Output of a DFT surrogate for possibly hypothetical materials

Calculations on a-AlSiLaOx (Al:Si:La = 61:21:18) with ML-r²SCAN+rVV10 (remark: a learned potential made the glass) yield a mass per unit volume of 3.69 g/cc.

With ML-r²SCAN+rVV10, we obtain for a-Ag–Ge–Sb–Te (19 at.% Ag, 48 at.% Ge, 8 at.% Sb and 25 at.% Te) (remark: a learned potential made the glass) a mass per unit volume of 6.24 g/cc.

With ML-DFT-r2SCAN, we obtain for amorphous Si69P31 (remark: a learned potential made the glass) a mass per unit volume of 3.22 g/cc.

With ML-r²SCAN+rVV10, we obtain for a-Zn–Al–Se (39 at.% Zn, 28 at.% Al and 33 at.% Se) (remark: a learned potential made the glass) a mass per unit volume of 4.33 g/cc.

With ML-r²SCAN+rVV10, we obtain for a-Ge–Te–S (19 at.% Ge, 54 at.% Te and 27 at.% S) (remark: a learned potential made the glass) a mass per unit volume of 4.64 g/cc.

Calculations on a-Si-Al-Ba-Y-O-N (cation ratio Si:Al:Ba:Y = 59:22:10:9, N/(N+O) = 0.08) with ML-r²SCAN+rVV10 (remark: a learned potential made the glass) yield a mass per unit volume of 3.16 g/cc.

Calculations on amorphous Hf59Ti29Ta12 oxide with ML-r²SCAN+rVV10 (remark: a learned potential made the glass) yield a mass per unit volume of 7.83 g/cc.

Calculations on amorphous Ti67Hf23Pb10 oxide with ML-r²SCAN+rVV10 (remark: a learned potential made the glass) yield a mass per unit volume of 5.88 g/cc.

Calculations on a-NbTiLaSiOx (Nb:Ti:La:Si = 73:10:10:7) with ML-r²SCAN+rVV10 (remark: a learned potential made the glass) yield a mass per unit volume of 4.38 g/cc.

With ML-r²SCAN+rVV10, we obtain for a-Ge–Te–Se (26 at.% Ge, 33 at.% Te and 41 at.% Se) (remark: a learned potential made the glass) a mass per unit volume of 4.76 g/cc.

With ML-DFT-r2SCAN, we obtain for a-W–Cu–B (16 at.% W, 7 at.% Cu and 77 at.% B) (remark: a learned potential made the glass) a mass per unit volume of 8.57 g/cc.

With ML-r²SCAN+rVV10, we obtain for amorphous Si73Ge17Al10 oxide (remark: a learned potential made the glass) a mass per unit volume of 2.51 g/cc.

With ML-r²SCAN+rVV10, we obtain for amorphous Ta85Ti11Al4 oxide (remark: a learned potential made the glass) a mass per unit volume of 7.06 g/cc.

Calculations on a-Sc-B-O-N (cation ratio Sc:B = 70:30, N/(N+O) = 0.18) with ML-r²SCAN+rVV10 (remark: a learned potential made the glass) yield a mass per unit volume of 3.41 g/cc.

Calculations on a-P-B-O-N (cation ratio P:B = 74:26, N/(N+O) = 0.35) with ML-r²SCAN+rVV10 (remark: a learned potential made the glass) yield a mass per unit volume of 2.58 g/cc.

Calculations on amorphous Zn54Ta35Sc11 oxide with ML-r²SCAN+rVV10 (remark: a learned potential made the glass) yield a mass per unit volume of 6.69 g/cc.